Within ML-DFT-r2SCAN, TiNb4Mn [Cmmm] is found to have a reflectivity for light of wavelength 633 nm of 62.9 %. Within ML-DFT-r2SCAN, Mg2Zr2Fe34CoNi [R3m] is found to have a reflectivity for light of wavelength 633 nm of 58.0 %.